{"compound": "Hg1 S2 Sc2 Si1 Te2", "space_group": "C2, no. 5", "system": "Mg substituting for Sc, growth conditions giving the lowest defect formation energy", "method": "ML-r2SCAN with HSE06 band edges", "remark": "further charges may be stable", "formation energy for E_F in the middle of the band gap [eV]": 0.68}
{"compound": "Ba2 Bi2 O5", "space_group": "P2₁/c, no. 14", "system": "C substituting for O, growth conditions giving the lowest defect formation energy", "method": "ML-r2SCAN with HSE06 band edges", "remark": "further charges may be stable", "formation energy for E_F in the middle of the band gap [eV]": 4.83}
{"compound": "Mg3ZnTe4", "space_group": "Pmn21", "system": "Zn on Mg's site, in the growth that favours it most", "method": "ML-r2SCAN+rVV10 with HSE06 band edges", "remark": "further charges may be stable", "formation energy for E_F in the middle of the band gap [eV]": 0.04}
{"compound": "Ba2 K3 Se4", "space_group": "P2₁/c, no. 14", "system": "S substituting for Se, growth conditions giving the lowest defect formation energy", "method": "ML-r2SCAN+rVV10 with HSE06 band edges", "remark": "further charges may be stable", "formation energy for E_F in the middle of the band gap [eV]": -0.04}
{"compound": "Cu2 Ge1 O4 Zn1", "space_group": "I4̄2m, no. 121", "system": "Mg substituting for Cu", "method": "an ML model of the study of a defect (r2SCAN, against HSE06's band edges)", "remark": "further charges may be stable", "ΔH_f of the defect at E_F = E_VBM + E_g/2 in its most favorable growth limit [eV]": 0.51}
{"compound": "PmAlO3", "space_group": "I4/mcm", "system": "Al vacancy, in the growth that favours it most", "method": "ML-r2SCAN with HSE06 band edges", "remark": "further charges may be stable", "formation energy for E_F in the middle of the band gap [eV]": 0.75}
{"compound": "Cd1 P4 Si2 Zn1", "space_group": "I4̄, no. 82", "system": "Cu in an interstitial position", "method": "an ML model of the study of a defect (r2SCAN, against HSE06's band edges)", "remark": "further charges may be stable", "ΔH_f of the defect at E_F = E_VBM + E_g/2 in its most favorable growth limit [eV]": 1.30}
{"compound": "Ca3 O4 Zn1", "space_group": "P4̄3m, no. 215", "system": "Al substituting for Ca, growth conditions giving the lowest defect formation energy", "method": "ML-r2SCAN with HSE06 band edges", "remark": "further charges may be stable", "formation energy for E_F in the middle of the band gap [eV]": -0.72}